Machine-learning estimates, not calculations

formula; theory; remark; work of separation (WoS) [J/m^2]
YPt3(111)/Ba3Nb2O8(0001) interface; estimated r2SCAN+rVV10; this method failed a lab check: work of separation; 1.26